formula, space group, system, method, result
BeGaAlTe4, I-4, (100) surface, an ML model of the study of adsorption in HSE06+D4 (starting from r2SCAN+rVV10's structures), adsorption energy of O by HSE06+D4 0.12 eV
FeAs (iron arsenide), "Pnma, No. 62", (101) facet, ML-RPBE, adsorption energy of H by RPBE -0.21 eV
Cd4Cu2O, Fd-3m, (111) surface, ML-DFT (r2SCAN), adsorption energy of F by r2SCAN -0.93 eV
TiFe3Ag6Ru2(100) surface, "P4_2/mcm, No. 132", -, ML-RPBE, adsorption energy of OH by RPBE -0.84 eV
Ti2CrNi(212) surface, "P4/mmm, No. 123", -, ML-DFT (r2SCAN), adsorption energy of H by r2SCAN -1.02 eV
SrPdPt, Pnma, (101) surface, an ML model of the study of adsorption in HSE06+D4 (starting from r2SCAN's structures), adsorption energy of Cl by HSE06+D4 -2.46 eV
SrPd(010) surface, "Cmcm, No. 63", -, ML-RPBE, adsorption energy of H by RPBE -0.37 eV
Nd3Cu4Ge4(001) surface, "P2_1/m, No. 11", -, ML-DFT (r2SCAN), adsorption energy of H by r2SCAN -0.55 eV
MgPd6As2, C2/m, (20-1) surface, ML-RPBE, adsorption energy of H by RPBE -0.20 eV
BiCdSe(100) surface, "P2_13, No. 198", -, ML-RPBE, adsorption energy of COOH by RPBE 0.18 eV
HgAl4O7(102) surface, "C2/c, No. 15", -, ML-RPBE, adsorption energy of CH3 by RPBE 0.34 eV
Y3Rh(010) surface, "Pnma, No. 62", -, ML-RPBE, adsorption energy of O by RPBE -3.34 eV
Ag3In8Ga, Pm-3m, (110) surface, ML-RPBE, adsorption energy of CH3 by RPBE 1.07 eV
CsPd4Sb12, Im-3, (310) surface, ML-RPBE, adsorption energy of CO by RPBE -0.43 eV
V3Ga4Si2Mo6(100) surface, "Cmmm, No. 65", -, ML-DFT (r2SCAN), adsorption energy of H by r2SCAN -0.75 eV
YbPt4Si, P2, (10-2) surface, ML-RPBE, adsorption energy of S by RPBE -1.50 eV
TiNiB4(0001) surface, "P6/mmm, No. 191", -, ML-RPBE, adsorption energy of H by RPBE -0.20 eV
Hf4AlFe4CN4(11-20) surface, "R-3m, No. 166", -, ML-RPBE, adsorption energy of OH by RPBE -1.68 eV
ZnAl2(0001) surface, "P-3m1, No. 164", -, ML-RPBE, adsorption energy of Cl by RPBE -0.76 eV
Y6Hg2PbC3(0001) surface, "P6_3/mmc, No. 194", -, an ML model of the study of adsorption in HSE06+D4 (starting from r2SCAN's structures), adsorption energy of H by HSE06+D4 -1.42 eV
Fe2Ir3Si(010) surface, "Cmcm, No. 63", -, an ML model of the study of adsorption in HSE06+D4 (starting from r2SCAN's structures), adsorption energy of CO by HSE06+D4 -2.13 eV
MnNi7(331) surface, "Fm-3m, No. 225", -, ML-RPBE, adsorption energy of N by RPBE -0.22 eV
CrMn2SbN(221) surface, "P4/mmm, No. 123", -, an ML model of the study of adsorption in HSE06+D4 (starting from r2SCAN's structures), adsorption energy of OH by HSE06+D4 -0.92 eV
Ti3SiC(100) surface, "Pm-3m, No. 221", -, an ML model of the study of adsorption in HSE06+D4 (starting from r2SCAN's structures), adsorption energy of N by HSE06+D4 -3.12 eV